Machine-learning estimates, not calculations

{"compound": "AcH₂(111)/Pt₃Ge₂(001) junction", "method": "surrogate r2SCAN+rVV10", "work of separation [J m-2]": 1.9}
{"compound": "cubic La₂O₃(110)/Pb₂O₃(100) junction", "method": "surrogate r2SCAN+rVV10", "work of separation [J m-2]": 1.5}
{"compound": "TaSe₃(101̄)/MnPS₃(001) junction", "method": "surrogate r2SCAN+rVV10", "remark": "this method failed a lab check: work of separation", "work of separation [J m-2]": 0.2}
{"compound": "Pd₄Se(001)/cubic C(100) junction", "method": "surrogate r2SCAN+rVV10", "remark": "this method failed a lab check: work of separation", "work of separation [J m-2]": 3.4}
{"compound": "SrPd₂(100)/Be(0001) junction", "method": "surrogate r2SCAN+rVV10", "work of separation [J m-2]": 2.9}
{"compound": "P42/mnm Ti2N(210) on I4/mmm Ba2ZnN2(001)", "method": "surrogate r2SCAN+rVV10", "remark": "this method failed a lab check: work of separation", "work of separation [J m-2]": 1.6}
{"compound": "ferroelectric orthorhombic HfO₂(210)/InF₃(011̄2) junction", "method": "surrogate r2SCAN+rVV10", "work of separation [J m-2]": 1.6}
{"compound": "NdGa₂(101̄1)/La₂O₂S(0001) junction", "method": "surrogate r2SCAN+rVV10", "remark": "this method failed a lab check: work of separation", "work of separation [J m-2]": 1.1}
{"compound": "NbP(001)/Lu₂O₃(100) junction", "method": "surrogate r2SCAN+rVV10", "remark": "this method failed a lab check: work of separation", "work of separation [J m-2]": 1.5}
{"compound": "NaInSe₂(101̄4)/BeSe(100) junction", "method": "surrogate r2SCAN+rVV10", "work of separation [J m-2]": 0.6}
{"compound": "Fd-3m LuIr2(111) on C2/m MnPS3(001)", "method": "surrogate r2SCAN+rVV10", "remark": "this method failed a lab check: work of separation", "work of separation [J m-2]": 1.9}
{"compound": "Mg(0001)/Sr-terminated SrHfO₃(101) (orthorhombic perovskite structure)", "method": "surrogate r2SCAN+rVV10", "remark": "this method failed a lab check: a work of adhesion's change between two substrates", "work of separation [J m-2]": 0.8}